Properties predicted by machine learning for real and hypothetical materials.

Calculations on Ni3Cu on amorphous ZrO2 with 2 O/nm² between them with ML-DFT-r2SCAN (remark: a learned potential made the glass; this method failed a lab check) yield an effective work function of 4.61 eV.